ML estimates for known or invented materials (not calculations).

Calculations on the junction between Sr0.5Pb0.5Zr0.75Hf0.25O3 and KTaO3, pseudomorphic on KNbO3(001) with an ML model of a dielectric-dependent hybrid + spin-orbit coupling (remark: this method failed a lab check) yield a conduction band discontinuity ΔEc (positive if higher in the second layer) of -1.26 eV.
Calculations on Ga14Se19 (space group C2) (at 300 K) with ML-r2SCAN+rVV10 yield a κL (isotopically pure) of 4.0 W/(m·K).
Calculations on PON3F2 (space group P-1, no. 2) with ML-r2SCAN+rVV10 yield a conduction-band effective mass of 9.0 m_0.
Calculations on CsYIn2I6 (space group P2/c, no. 13) with ML-r2SCAN+rVV10 yield a hole mass of 1.33 m_0.
Calculations on Cu-doped Rh at 550 K with ML-r²SCAN yield a free energy of solute segregation to grain boundaries of -0.23 eV.
With ML-r2SCAN+rVV10, we obtain for F-43m BP(110) on R-3m Sb(0001) (remark: this method failed a lab check) an interface separation energy of 0.58 J m-2.
With an ML model of the study of adsorption in HSE06 (starting from r2SCAN's structures), we obtain for a NiC(131) slab (space group Ccce, no. 68) an adsorption energy E_ads of C at the HSE06 level of 3.01 eV.
With ML-r²SCAN, we obtain for ScMnPd6 (space group P4/mmm, no. 123) a shear modulus G of 55 GPa.
Calculations on GdMoN3 (space group P2_1/m, no. 11) with ML-r²SCAN yield a hole mass of 1.22 m_0.
Calculations on Ru-doped Ti at 800 K with ML-r²SCAN yield a free energy of solute segregation to grain boundaries of -0.53 eV.
Calculations on NbNi (space group Pm-3m, no. 221) with ML-r2SCAN, quasi-harmonic to first order yield an average linear CTE at room temperature (r2SCAN) of 8.6 ×10⁻⁶ K⁻¹.
Calculations on amorphous La87Mg5Si5Pb3 oxide with ML-r2SCAN with HSE06's shift (remark: a learned potential made the glass; this method failed a lab check) yield an estimated Tauc gap energy ET of 4.33 eV.
With ML-r2SCAN+rVV10, we obtain for the 1L PbI2/ZrC(100) interface a work per unit area to rigidly separate the interface of 0.30 J m-2.
Calculations on a CdZnOS(001) slab (space group Cmcm, no. 63) (from the bulk band edges) with ML-HSE yield an ionization energy of 6.10 eV.
Calculations on the neutral oxygen vacancy (V_O) in PbC2O2 (space group I4/mmm, no. 139) (O-rich) with ML-r²SCAN yield a formation energy E_f of 4.06 eV.
With ML-r²SCAN, we obtain for a crystalline Zr3WN4 electrode on Al2O3 (remark: a learned potential made the glass) an unrelaxed Wad of 1.18 J m-2.
Calculations on a SrZr2Bi2O(001) slab (space group P4/mmm, no. 123) with an ML model of the study of adsorption in HSE06 (starting from r2SCAN+rVV10's structures) yield an adsorption energy E_ads of S at the HSE06 level of -1.46 eV.
With an ML model of the study of adsorption in HSE06 (starting from r2SCAN's structures), we obtain for a ScYN2(01-15) slab (space group R-3m, no. 166) an adsorption energy E_ads of O at the HSE06 level of 0.29 eV.
With ML-r2SCAN with HSE06 band edges, we obtain for a Pd3Sn contact to AlGaN2(000-1) (remark: this method failed a lab check) an electron barrier height of 2.84 eV.
With ML-HSE, we obtain for BaSr2Ta4Nb2O18 (space group Pm-3, no. 200) an electronic dielectric constant of 4.78.
With ML-r2SCAN+rVV10, we obtain for K2Sr3Ga2B2Se12 (space group Cmcm, no. 63) a hole mass of 1.75 m_0.
Calculations on Tl2Pt7O18 (space group P-1, no. 2) with ML-r²SCAN (remark: without LO-TO splitting) yield a highest phonon wavenumber at q = 0 (without LO–TO splitting) of 716 1/cm.
With ML-r²SCAN, we obtain for ZrZnSn (space group F-43m, no. 216) a ΔEf of -0.22 eV per atom.
With ML-r2SCAN on a learned potential's paths, we obtain for vacancy-mediated silicon self-diffusion in Ta7Si (space group P2_1/m, no. 11) (path: the easiest) a migration barrier of 2.20 eV.